Surrogate-model predictions

crystal; space group; case; method; remark; result
AlN; -; nearest-neighbor Nb_{Al}–P_{Al} pair; ML-HSE06; shallow levels aren't counted; ε(+/0) − Ev 3.84 eV
monoclinic HfO2; No. 14; nearest-neighbor In_{Hf}–Nb_{Hf} pair; surrogate HSE06; shallow levels aren't counted; ε(0/-) − Ev 4.02 eV